Estimates, from a fitted model

For each compound: ML-estimated refractive index; ML-estimated volume per atom [Å³]; ML-estimated highest optical phonon frequency [cm⁻¹]
SnK₂Se₃: 2.1, 33, 260
Ge2IF3 (Cmcm): 2.0, 22, 440
NiGeF₆ (R-3, rhombohedral): 1.5, 11.8, 650
Cs3Sb2I6Cl3: 2.4, 42, 230
Na₂.₈₂Ag₀.₁₈AlF₆: 1.3, 12.1, 650
F₂: 1.4, 15.2, 1100
Na₆S₂BrO₈F: 1.5, 14.6, 1200
K6S2IO8F: 1.5, 19.2, 1100